Estimates for ideal, clean interfaces

Compound & Functional & Remark & Work of separation [J/m2] \\
\hline
Pm-3m ScPt3(111)/Cmcm CrB(010) & surrogate r²SCAN+rVV10 & - & 4.18 \\
F-43m NbFeSb(110)/Pna2_1 BiInO3(010) & surrogate r²SCAN+rVV10 & - & 2.37 \\
I4/mcm Mo5Si3(100)/Pnma Ca2Si(001) & surrogate r²SCAN+rVV10 & this method failed a lab check: work of separation & 2.12 \\
Pm-3m NbO(100)/Fd-3m Gd2Sn2O7(110) & surrogate r²SCAN+rVV10 & this method failed a lab check: work of separation & 1.89 \\
Fm-3m YB12(111)/P4/mbm Nb3Si2(110) & surrogate r²SCAN+rVV10 & - & 5.1 \\
R-3m Ti8C5(01-12)/I-4 Cu2ZnGeTe4(100) & surrogate r²SCAN+rVV10 & this method failed a lab check: work of separation & 1.73 \\
I4_1/amd YPO4(110)/P-3m1 Ba5Ta4O15(0001) & surrogate r²SCAN+rVV10 & - & 0.78 \\
Fm-3m VN(100)/P4_2/mnm IrO2(110) & surrogate r²SCAN+rVV10 & - & 2.62 \\
I4/mcm Hf2Ge(112)/Pm-3m PrHg(111) & surrogate r²SCAN+rVV10 & - & 2.73 \\
Pm-3m YbIn(111)/Im-3m Nb(100) & surrogate r²SCAN+rVV10 & - & 2.86 \\
P4/mmm TaRu(110) on P42/mnm GeO2(100) & surrogate r²SCAN+rVV10 & this method failed a lab check: work of separation & 3.36 \\
Ga(010)/LiGaO2(010) (β-NaFeO2 structure) interface & surrogate r²SCAN+rVV10 & this method failed a lab check: a work of adhesion's change between two substrates & 1.25 \\